Formula, Symmetry, Case, Method, Remark, Result
"Si/Si0.0625Ge0.84375Sn0.09375 interface, strained to Cd0.625Mg0.375S (110)", -, -, ML-HSE06+SOC, this method failed a lab check, conduction band offset Ec(Si0.0625Ge0.84375Sn0.09375) − Ec(Si) 0.28 eV
potassium hexaiodotellurate, P2_1/c, interstitial H atom, ML-HSE06 hybrid DFT, further charges may be stable, ε(0/1−) − Ev 1.47 eV
"TaON (100) on AgInTe2 (001), lattice match 2", -, -, ML-r²SCAN+rVV10, this method failed a lab check, interface separation energy 0.57 J/m²
CdSi2Te2SeSO, C2, -, ML-r²SCAN+rVV10, -, shear elastic modulus 14.2 GPa
crystalline WAlC2 on top of a-Al2O3, -, -, ML-r2SCAN meta-GGA, a learned potential made the glass; this method failed a lab check, "Φm,eff 4.18 eV"
Hf6Sn2B (30-32), P-62m, -, ML-r2SCAN meta-GGA, -, surface energy per unit area 1.99 J/m²
GeS2, P21/c, P on Ge's site, "an ML model of the study of a defect (r²SCAN+rVV10, against HSE06's band edges)", further charges may be stable, "formation energy of the defect with the Fermi level at mid-gap, under growth conditions that favour it 0.50 eV"
Sr6SiGe2Te12, P-1, -, ML-r²SCAN and r²SCAN+rVV10, -, high-frequency dielectric constant 7.48
KCdGeAs2, P-1, -, ML-r2SCAN meta-GGA, -, r2SCAN electronic dielectric constant 8.8
iron mononitride, F-43m, "(Fe_N + N_Fe) defect complex, charge: 0", ML-r2SCAN meta-GGA, -, defect formation energy E_form of a closely spaced antisite pair 7.78 eV
Ta5Ge, Cmmm, -, ML-r2SCAN meta-GGA, -, electrical resistivity at 300 K 52 μΩ cm
WMo2Te2Se4, Cmc2_1, -, ML-r²SCAN+rVV10, -, effective mass (holes) 1.06 m_0
Ba2MnTiO6, C2, -, ML-r2SCAN meta-GGA, -, static k value 40.8
"CsBr (110) on tetragonal GeO2 (110), lattice match 2", -, -, ML-r²SCAN+rVV10, this method failed a lab check, interface separation energy 0.51 J/m²
Ca2In2Se5, R3m, -, ML-HSE06 hybrid DFT, -, predicted electronic band gap 0.87 eV
a-Hf0.8Mg0.2S1.1N0.47 gate dielectric on ML WSe2, -, -, ML-r²SCAN with hybrid band edges, a learned potential made the glass; this method failed a lab check, conduction band offset Ec(Hf0.8Mg0.2S1.1N0.47) − Ec(WSe2) 0.85 eV
TiV2Fe2, P1, -, ML-r2SCAN meta-GGA, -, E_form -0.05 eV/atom
K2BaCeF8, I-4m2, "interstitial F (F_i) diffusion, ion charge: 2, path: the easiest", ML-HSE06 on a learned potential's paths, -, migration energy barrier 0.44 eV
GaAs0.125P0.875/AlAs0.375P0.625 on In0.9375Ga0.0625P(110), -, -, ML-HSE06+SOC, this method failed a lab check, conduction band offset Ec(AlAs0.375P0.625) − Ec(GaAs0.125P0.875) 0.16 eV
BaSrYSbO6, P222, -, ML-r2SCAN meta-GGA, -, B0 141 GPa
film of Ba3SnO (110) on CaI2 (0001), -, -, ML-r²SCAN+rVV10 with HSE06 band edges, this method failed a lab check, n-type SBH 0.42 eV
ML α-In2Se3 (tetrahedral In down)/Mo (110) interface, -, -, ML-r²SCAN+rVV10, -, energy per unit area to separate the interface into unrelaxed slabs 5.17 J/m²
P4/nmm Bi2OS2(001) on Cmc21 Gd3GaO6(110), -, -, ML-r²SCAN+rVV10 with HSE06 band edges, 4f levels left out, valence band offset Ev(Bi2OS2) − Ev(Gd3GaO6) 1.50 eV
NaNbO3/Sr0.5Ca0.5HfO3 on SrSnO3(001), -, -, an ML model of a dielectric-dependent hybrid+SOC, this method failed a lab check, valence band offset Ev(NaNbO3) − Ev(Sr0.5Ca0.5HfO3) 0.65 eV